| Compound | Symmetry | Theory | B0 [GPa] |
|---|---|---|---|
| Th2CoBiPbC2 | P2/m, #10 | ML-DFT-r2SCAN | 67 |